Calculated results with some random noise added

At the approximate HSE06 level, La on Zr's site next to Sc on Hf's site in HfZrO4 (Pc) (an ordered alloy) shows a transition level above valence band (0/-2) of 1.26 eV. At the approximate HSE06 level, a Li atom at an interstitial site beside C replacing an O atom in alpha-quartz SiO2 (remark: C_O–Li_i(+1) is lower with its parts further apart) shows a +1/0 level relative to the VBM of 2.97 eV. At the approximate HSE06 level, Mg substituting for C paired with a missing C atom in diamond (remark: Mg_C–v_C(-3) may not be converged; Mg_C–v_C(-4) may not be converged) shows a E(-3/-4) − E_VBM of 5.32 eV. At the approximate HSE06 level, the O vacancy paired with a single H interstitial at nearest-neighbour distance in α-Al2O3 (R-3c) (remark: the atom fills the vacancy) shows a (+1/-1) level measured from the valence band maximum of 7.21 eV. According to approximate HSE06, the nearest-neighbour configuration of the Y-on-Hf substitution and an empty O lattice site in monoclinic HfO2 has a location of ε(+1/0) above the valence band edge of 3.66 eV. According to approximate HSE06, the nearest-neighbour pair of a vacancy left by a missing Ti atom and Nb substituting for Ti in anatase TiO2 (remark: the host may rearrange around Nb_Ti–v_Ti(+1)) has a +1/-3 level, VBM-referenced of 1.23 eV. At the approximate HSE06 level, the Sc_Zr-Si_Zr pair in m-ZrO2 (remark: some electrons of Sc_Zr–Si_Zr(-2) may be the host's own) shows a -1/-2 charge-state transition energy above the VBM of 4.69 eV. At the approximate HSE06 level, Hf on In's site next to a vacancy of O in bixbyite In2O3 shows a transition level for +3/+2 relative to the VBM of 2.08 eV. According to approximate HSE06, the nearest-neighbour configuration of C substituting for O and Ge at a site normally held by Ga in β-Ga2O3 has a ε(+1/0) above the valence band maximum of 3.13 eV.